A fitted model's guesses for possibly hypothetical materials (not calculations).

ML-DFT-r2SCAN run on Zr7AlGa7Pd16Pt4 in I4mm finished: incompressibility = 173 GPa
ML-r2SCAN with HSE06's shift run on glassy (La2O3)0.818(SiO2)0.182 (remark: a learned potential made the glass; this method failed a lab check) finished: estimated optical band gap (Tauc) = 5.1 eV